The following values are all machine-learning estimates of the named functional's results, rather than calculations or measurements. Some random noise has been added.

ML-estimated DFT-r2SCAN predicts the energy of segregation (dopant at the optimal interface site minus dopant in the semiconductor) for the B_Si substitutional defect placed at the HfRh-on-Si (100) interface (remark: an idealized interface) to be -0.64 eV.
Checked the ML-estimated DFT-r2SCAN interface segregation energy for the Er3Si5/Ge (100) interface with an extra Pd atom between lattice sites (remark: an idealized interface) and got about -2.65 eV.
Evaluating the interfacial segregation energy (energy at the preferred interface site, taking the semiconductor interior as zero) for Zn on a host lattice site sitting between the Na film and the Si (110) surface (remark: an idealized interface) with ML-estimated DFT-r2SCAN gives about -1.66 eV.
Result for an interface between a-Al0.9Mg0.1O1.45 and SiGe (100) containing a single P atom replacing Si (remark: an idealized interface; a learned potential made the glass), ML-estimated DFT-r2SCAN level, interface segregation energy (referenced to the dopant inside the semiconductor, negative if the best interface site attracts it): -0.5 eV.
The table lists the ML-estimated DFT-r2SCAN interfacial dopant segregation energy for the Zn_i defect at an interface site in the Mo/Si (110) stack (remark: an idealized interface) as about -1.9 eV.
The ML-estimated DFT-r2SCAN functional places the bulk-to-interface transfer energy (dopant energy at the best interface site minus that in the semiconductor) for the Zr2Si/Ge (111) interface with the Mg-on-Ge substitution (remark: an idealized interface) at -2.19 eV.
For a-Y0.8Sr0.2O1.4 on Si (100) with the Sn_Si substitutional defect at the interface (remark: an idealized interface; a learned potential made the glass), ML-estimated DFT-r2SCAN gives the segregation energy (energy change on moving the dopant from inside the semiconductor to its most stable interface site) as -0.22 eV.
For reference, the ML-estimated DFT-r2SCAN solute segregation energy (energy with the dopant at its preferred interface site less that with it in the semiconductor) for a single Be atom replacing Si where LaGe (relaxed from COD 7222537) meets Si (110) (remark: an idealized interface) is about -2.6 eV.
Q: What is the ML-estimated DFT-r2SCAN interfacial dopant segregation energy for an extra Ti atom between lattice sites at the interface between MoSi2 (MoSi2 type) and Ge (100) (remark: an idealized interface)? A: -2.8 eV.
The value we adopt for the ML-estimated DFT-r2SCAN segregation energy (negative when the best interface site is more stable than a site inside the semiconductor) of substitutional Sb in the interfacial region of Ca5Si3/Ge (100) (remark: an idealized interface) is about -1.6 eV.
In the case of the IrGa/Si (111) heterointerface hosting one Mn atom in an interstitial position (remark: an idealized interface), the segregation energy from ML-estimated DFT-r2SCAN is -2.6 eV.
Note on substitutional Be on the Si site at the interface between Hf2Cu and Si (100) (remark: an idealized interface): interface segregation energy (lowest-energy interface site minus semiconductor bulk site) with ML-estimated DFT-r2SCAN is -1.5 eV.
We report the ML-estimated DFT-r2SCAN segregation energy (minimum dopant energy over interface sites minus its energy within the semiconductor) for the Pt_i defect at the interface of Ge (100) with an overlayer of TiB2 (remark: an idealized interface) as -2.94 eV.
Question: For one Zn atom in place of a host Ge atom at the buried interface of HfSi2 (C49)-covered Ge (100) (remark: an idealized interface), what is the segregation energy (dopant energy at the best interface site minus that inside the semiconductor) in ML-estimated DFT-r2SCAN? Answer: -0.8 eV.
